La-Mg-Sn compound La4Mg5Sn6 (No. 68), (010) facet by ML-r²SCAN → work function φ 3.3 eV
GeN2 (No. 205) by ML-r²SCAN (remark: without LO-TO splitting) → top zone-centre optical mode 924 cm^-1
Li2TiO3 (C2/m) by ML-r²SCAN+U (remark: without LO-TO splitting) → top zone-centre optical mode 703 cm^-1
La4N2S3 (No. 58) by ML-r²SCAN → enthalpy of formation -2.2 eV/atom
Zr3Ni2AlN (zirconium nickel aluminum nitride) (No. 216) by ML-r²SCAN → enthalpy of formation -1.0 eV/atom
Rh(111) [Fm-3m] on top of KO(111) [Cmce] by ML-r²SCAN+rVV10 with HSE06 band edges (remark: this method failed a lab check) → E_c − E_F at the interface 3.3 eV
Ca2SrGeS4 (No. 144) by ML-r²SCAN → estimated bandgap energy 1.6 eV
Y9Al3In16Ni8 (Cm) by ML-r²SCAN → enthalpy of formation -0.5 eV/atom
La2BiTe3 (lanthanum bismuth telluride) (No. 164) by ML-r²SCAN → shear modulus 11 GPa
Mg(0001) deposited on FeB-structured TiSi(001) by ML-r²SCAN+rVV10 (remark: this method failed a lab check) → work of separation 1.7 J/m²
amorphous HfO2 with a largely disordered Lu3W metal gate, interfacial oxygen 7 nm⁻² by ML-r²SCAN (remark: a learned potential made the glass) → unrelaxed W_sep 4.0 J/m²
ZnInGaO4 (zinc indium gallium oxide) (No. 74) by ML-r²SCAN (remark: without LO-TO splitting) → top zone-centre optical mode 644 cm^-1
melt-quenched amorphous Se-Sb-Zr (34 at.% Sb and 16 at.% Zr, balance Se) by ML-r²SCAN+rVV10 (remark: a learned potential made the glass) → elastic modulus 29 GPa
Lu2NiSi (lutetium nickel silicide) (No. 40), (010) facet by ML-r²SCAN → surface energy per unit area 1.3 J/m²
CuTl3U2As4S7 (No. 12) by ML-r²SCAN → electron effective mass m* 2.2 m₀
Ti3C2Cl2–1L SnO interface by ML-r²SCAN+rVV10 with HSE06 band edges (remark: this method failed a lab check) → E_c − E_F at the interface 2.5 eV
InOCl (No. 59), native oxygen interstitial by ML-HSE (remark: further charges may be stable) → (+/0) CTL above the VBM 1.2 eV
Li4Mg12Be9O24 (P21/m) by ML-HSE06 with spin-orbit coupling where it matters, over all directions → electron effective mass m* 1.3 m₀
LiAgB2O4 (P21/m) by ML-r²SCAN → estimated bandgap energy 2.7 eV
amorphous As77Zr23 oxide by ML-r²SCAN+rVV10 (remark: a learned potential made the glass) → mass per unit volume 4.2 g cm⁻³
melt-quenched amorphous silicon phosphorus boron oxide (Si0.56P0.23B0.21O2.01) by ML-r²SCAN+rVV10 (remark: a learned potential made the glass) → mass per unit volume 2.2 g cm⁻³
GeSe (No. 14) by ML-vdW-DF-cx → enthalpy of formation -0.2 eV/atom
Ba in Al at 800 K by ML-r²SCAN → segregation free energy at grain boundaries (ΔF_seg) -2.2 eV
a-Ti-Al-Zr (39 at.% Al and 10 at.% Zr, balance Ti) by ML-r²SCAN (remark: a learned potential made the glass) → mass per unit volume 4.2 g cm⁻³
amorphous Ga12As4Te84 by ML-r²SCAN+D3 (remark: a learned potential made the glass) → ΔE_f 0.0 eV/atom
TlAlO3 (thallium aluminum oxide) (No. 160) by ML-r²SCAN → electron effective mass m* 0.25 m₀
Ra3SeO6 (R-3), N on O's site, in the growth that favours it most by ML-r²SCAN with HSE06 band edges (remark: further charges may be stable) → formation energy with the Fermi level at midgap 4.0 eV
Rh-Y compound Rh6Y (No. 12) by ML-r²SCAN → bulk modulus 212 GPa
Zr4CoSe2 (zirconium cobalt selenide) (No. 63), (131) facet by ML-r²SCAN → work function φ 3.6 eV
RhIn2N3 (rhodium indium nitride) (No. 2), vacant nitrogen site by ML-r²SCAN with HSE06 band edges (remark: further charges may be stable) → (0/-) CTL above the VBM 0.9 eV
La2MgB10O19 (No. 5), magnesium diffusing interstitially, ion charge: 2, path: the easiest by ML-HSE06 on a learned potential's paths → migration energy ΔE_m 1.5 eV
melt-quenched amorphous lanthanum lead silicon oxide (La0.63Pb0.31Si0.06O1.375) by ML-r²SCAN+rVV10 (remark: a learned potential made the glass) → elastic modulus 55 GPa